Approximate values: calculated results with some random noise added.

Going by approximate r2SCAN, the solute–vacancy pair binding energy (negative = repulsive) for Ge migration by the vacancy mechanism in Ta (Im-3m, bcc, on Ta's site, paired with a vacancy of Ta) should be about 0.5 eV.
At the approximate r2SCAN level, the solute–vacancy pair binding energy (negative = repulsive) for vacancy-mediated vanadium diffusion on the Ru sublattice in ruthenium is about -0.02 eV.
The approximate r2SCAN functional places the solute–vacancy pair binding energy (negative = repulsive) for Vac_Rh-mediated Al_Rh diffusion in rhodium at -0.1 eV.
In the approximate r2SCAN description of Vac_Nb-mediated Au_Nb diffusion in niobium, the solute–vacancy pair binding energy (negative = repulsive) is 0.27 eV.
Property: solute–vacancy pair binding energy (negative = repulsive); system: Vac_Cu-mediated Zr_Cu diffusion in copper; approximate r2SCAN value: about 0.34 eV.
For vanadium migration by the vacancy mechanism in Ru (P63/mmc, hcp, on Ru's site, paired with a vacancy of Ru), the solute–vacancy pair binding energy (negative = repulsive) expected from approximate r2SCAN is 0.02 eV.
With exchange and correlation described by approximate r2SCAN, the solute–vacancy pair binding energy (negative = repulsive) for Vac_W-mediated Zr_W diffusion in tungsten is 0.25 eV.
The solute–vacancy pair binding energy (negative = repulsive) obtained with approximate r2SCAN for Ru migration by the vacancy mechanism in Ir (Fm-3m, fcc, on Ir's site, paired with a vacancy of Ir) is about 0.0 eV.
For Vac_W-mediated Re_W diffusion in tungsten (remark: The final single points moved r2SCAN's barrier by +0.27 eV, so it depends on the k-points, or on which electronic state a run finds), the solute–vacancy pair binding energy (negative = repulsive) expected from approximate r2SCAN is 0.2 eV.
The approximate r2SCAN value of the solute–vacancy pair binding energy (negative = repulsive) for Vac_Au-mediated Ge_Au diffusion in gold is 0.26 eV.
According to approximate r2SCAN, the solute–vacancy pair binding energy (negative = repulsive) for Vac_Pt-mediated Ti_Pt diffusion in platinum (remark: The lowest form has the vacancy as far from the guest as the definition allows, so they may repel, and be kept together only by the definition) equals -0.01 eV.
With the approximate r2SCAN functional, the solute–vacancy pair binding energy (negative = repulsive) for Mg migration by the vacancy mechanism in Cu (Fm-3m, fcc, on Cu's site, paired with a vacancy of Cu) works out to about 0.21 eV.
The approximate r2SCAN solute–vacancy pair binding energy (negative = repulsive) for Vac_Ir-mediated Cr_Ir diffusion in iridium is about -0.12 eV.
Here the solute–vacancy pair binding energy (negative = repulsive) for Pd migration by the vacancy mechanism in Ta (Im-3m, bcc, on Ta's site, paired with a vacancy of Ta) is given by approximate r2SCAN as 0.36 eV.
For Ti migration by the vacancy mechanism in Ru (P63/mmc, hcp, on Ru's site, paired with a vacancy of Ru), the solute–vacancy pair binding energy (negative = repulsive) expected from approximate r2SCAN is 0.08 eV.
Within approximate r2SCAN, the solute–vacancy pair binding energy (negative = repulsive) for Vac_Ru-mediated Ge_Ru diffusion in ruthenium comes to about 0.54 eV.
